Surrogate-model predictions

Crystal	Symmetry	System	Method	Remark	Result
4H-SiC	P63mc	Sc on Si's site next to vanadium (V, which isn't a vacancy) on C's site	ML-estimated hybrid DFT (HSE06)	-	complex binding energy for n-type limit, E_F = E_c (positive = bound) -0.07 eV
o-HfO₂	#29	complex of Hf-site Zr and a vanadium interstitial defect	ML-predicted hybrid DFT (HSE06)	-	complex binding energy for Zr(Hf)⁰ + vanadiumᵢ⁺¹ -> (Zr(Hf)–vanadiumᵢ)⁺¹ (positive = bound) 0.07 eV
theta-Al2O3	C2/m	Sc on Al's site next to interstitial vanadium (V, which isn't a vacancy)	ML-estimated hybrid DFT (HSE06)	-	complex binding energy for Sc(Al)⁰ + vanadiumᵢ⁺² -> (Sc(Al)–vanadiumᵢ)⁺² (positive = bound) 0.1 eV
beta-Ga₂O₃	#12	complex of O-site N and Ga-site Y (NO–YGa)	ML-predicted hybrid DFT (HSE06)	shallow levels aren't counted	(+2/+1) double donor level above the valence band 1.1 eV
cubic In₂O₃	-	complex of In-site Mo and In-site Na (MoIn–NaIn)	surrogate hybrid DFT (HSE06)	shallow levels aren't counted	(+1/0) donor level above the valence band 2.39 eV
Si-I	-	complex of a Sb substitutional and a Zn substitutional (SbSi–ZnSi)	ML-hybrid DFT (HSE06)	-	complex binding energy for neutral pair from neutral constituents (positive = bound) 1.69 eV
alpha-quartz O₂Si	-	complex of a Li interstitial defect and a N interstitial defect (Liᵢ–Nᵢ)	surrogate hybrid DFT (HSE06)	-	complex binding energy for neutral pair from neutral constituents (positive = bound) 5.43 eV
monoclinic O₂Zr	-	complex of Zr-site Zn and a H interstitial defect (Zn(Zr)–Hᵢ)	surrogate hybrid DFT (HSE06)	-	complex binding energy for Zn(Zr)⁻² + Hᵢ⁻¹ -> (Zn(Zr)–Hᵢ)⁻³ (positive = bound) -0.1 eV